Approximate values: calculated results with some random noise added.

Next is migration of the H interstitial in zircon-type ZrSiO4 (I4_1/amd, charge state +1), where approximate DFT (r2SCAN) puts the migration barrier ΔEm in all three dimensions (upper limit) at 0.86 eV.
Within approximate DFT (r2SCAN), the migration barrier ΔEm in all three dimensions (upper limit) for migration of the Pd interstitial in orthorhombic YF3 (Pnma, charge state +2, unpaired electrons: 2) (remark: If the spin changes on the way, to 0 unpaired electrons, the barrier in HSE06 could be as low as 1.63 eV) comes to 2.32 eV.
Approximate DFT (r2SCAN) predicts the migration barrier ΔEm in all three dimensions (upper limit) for Si migration by the vacancy mechanism in Al2O3 (R-3c, corundum, on Al's site, paired with a vacancy of Al, charge -2) to be about 1.9 eV.
We consider migration of the F interstitial in C54 TiSi2 (Fddd), for which the approximate DFT (r2SCAN) migration barrier ΔEm in all three dimensions (upper limit) is 0.47 eV.
In the case of migration of the In interstitial in θ-Al2O3 (C2/m, charge state +3) (remark: The r2SCAN search in the smaller supercell gave a path whose top lies 0.5 eV above this path's highest saddle in that same cell; In r2SCAN a form with the displaced host atom further from the guest, or the host further rearranged, lies up to 0.5 eV below the lowest compact form; The r2SCAN search in 100 sites also met a path whose top is at only about 0.8 eV), the upper bound on the migration barrier in the (2 0 -1) plane from approximate DFT (r2SCAN) is 2.3 eV.
Approximate DFT (r2SCAN) | migration of the Br interstitial in zircon-type ZrSiO4 (I4_1/amd, charge state +1) | migration barrier ΔEm in all three dimensions (upper limit) | about 1.50 eV
For N migration by the vacancy mechanism in Al2O3 (C2/m, θ-phase, on O's site, paired with a vacancy of O, charge -1) (remark: At the highest saddle the closed shell isn't the lowest electronic state), the migration barrier ΔEm in all three dimensions (upper limit) expected from approximate DFT (r2SCAN) is about 5.5 eV.
Note that the approximate DFT (r2SCAN) upper bound on the migration barrier in the (0 0 1) plane for migration of the Mg interstitial in ordered crystalline InGaZnO4 (P2/m, charge state +2) is about 1.44 eV.
For migration of the Ru interstitial in α-quartz GeO2 (P3_121, charge state +1, unpaired electrons: 3), approximate DFT (r2SCAN) gives the migration barrier ΔEm in all three dimensions (upper limit) as 1.1 eV.
The predicted migration barrier ΔEm in all three dimensions (upper limit) for Be migration by the vacancy mechanism in La2O3 (P-3m1, hexagonal, on La's site, paired with a vacancy of La, charge -4) (remark: The guest and the vacancy have formal charges of one sign, so they may repel, and be kept together only by the definition), using approximate DFT (r2SCAN), is 1.14 eV.
System: migration of the In interstitial in zircon-type HfSiO4 (I4_1/amd, charge state +3); functional: approximate DFT (r2SCAN); migration barrier ΔEm in all three dimensions (upper limit): 1.53 eV.
The migration barrier ΔEm in all three dimensions (upper limit) for migration of the Sn interstitial in orthorhombic YF3 (Pnma, charge state 0), according to approximate DFT (r2SCAN), is 1.27 eV.
Turning to migration of the B interstitial in β-Si3N4 (P6_3/m, charge state -1), the approximate DFT (r2SCAN) migration barrier ΔEm in all three dimensions (upper limit) amounts to about 1.43 eV.
For reference, the approximate DFT (r2SCAN) migration barrier ΔEm in all three dimensions (upper limit) for migration of the H interstitial in rutile GeO2 (P4_2/mnm, charge state +1) is 1.72 eV.
Q: What is the approximate DFT (r2SCAN) migration barrier ΔEm in all three dimensions (upper limit) for diffusion of the B(Ga)-V(Ga) complex in β-Ga2O3 (C2/m, charge state -3)? A: about 3.05 eV.
Here the migration barrier ΔEm in all three dimensions (upper limit) for diffusion of the Ge(Si)-V(Si) complex in 4H-SiC (P6_3mc, charge state -2, unpaired electrons: 2) is given by approximate DFT (r2SCAN) as about 3.9 eV.
With approximate DFT (r2SCAN), the migration barrier ΔEm in all three dimensions (upper limit) for migration of the Pd interstitial in rhombohedral YOF (R-3m, charge state +2) (remark: In r2SCAN the search met a form with two or more host atoms on other elements' sites, 2.6 eV under the path's top; The r2SCAN search in 96 sites also met a path whose top is at only about 2.2 eV) is 4.10 eV.
Checked the approximate DFT (r2SCAN) migration barrier ΔEm in all three dimensions (upper limit) for diffusion of the C(O)-V(O) complex in polar orthorhombic HfO2 (Pca2_1, charge state -2) and got about 3.5 eV.
